Estimated by a model fitted to DFT

We ran ML-predicted HSE06 on interstitial N paired with Re occupying one In site at nearest-neighbour distance in In0.5Ga0.5As, with In and Ga in alternate (001) planes (the real alloy is mostly random) (remark: shallow levels aren't counted) and found that its +1/0 level relative to the VBM is 0.53 eV.
We ran ML-r2SCAN on vacancy-mediated arsenic diffusion in Y3Al5O12 (space group Ia-3d) (garnet, on O's site, paired with a vacancy of O, charge +1) and found that its kinetic barrier to long-range diffusion is 2.22 eV.
We ran surrogate HSE06 on Au on C's site next to interstitial Cu in 4H-SiC and found that its complex binding energy, Au_C(0) + Cu_i(+1) → Au_C–Cu_i(+1) is 0.89 eV.
We ran ML-estimated HSE06 on Ag substituting for Ga as a nearest neighbour of the Ti_Ga substitutional defect in β-Ga2O3 (space group C2/m) (remark: shallow levels aren't counted) and found that its ε(0/-1) − E_V is 1.53 eV.
When the first-neighbour pair formed by Mn occupying one Ga site and Zn on the Ga sublattice in α-GaN is calculated with estimated HSE06 (remark: shallow levels aren't counted), the thermodynamic charge transition level (0/-1) from the valence band is 1.33 eV.
When the H interstitial in the first coordination shell of the Ca-on-In substitution in bixbyite In2O3 is calculated with estimated HSE06, the binding energy associated with Ca_In(0) + H_i(+1) → Ca_In–H_i(+1) is 0.46 eV.
When migration of interstitial Cd in YF3 (space group Pnma) (orthorhombic, charge +2) is calculated with estimated r2SCAN, the diffusion barrier is 1.43 eV.
We ran estimated HSE06 on a nearest-neighbor pair of the Ga vacancy and substitutional Sn on the Zn sublattice in InGaZnO4 (space group P2/m) (an ordered alloy) (remark: shallow levels aren't counted) and found that its (+2/0) level measured from the valence band maximum is 0.99 eV.
When a single Fe interstitial in the first coordination shell of substitutional Sn on the Ga site in zinc-blende GaSb is calculated with ML-HSE06, the fixed-charge binding energy for Sn_Ga(+1) + Fe_i(0) → Sn_Ga–Fe_i(+1) is 0.04 eV.
When Bi interstitial in the +5 charge state in monoclinic ZrO2 is calculated with ML-predicted r2SCAN, the rate-limiting migration barrier is 2.27 eV.
When the interstitial Lu atom with charge +3 in polar orthorhombic HfO2 is calculated with ML-r2SCAN, the migration energy is 2.47 eV.
We ran surrogate HSE06 on substitutional S on the N site next to the Y-on-Al substitution in wurtzite AlN and found that its fixed-charge binding energy for S_N(0) + Y_Al(0) → S_N–Y_Al(0) is 0.17 eV.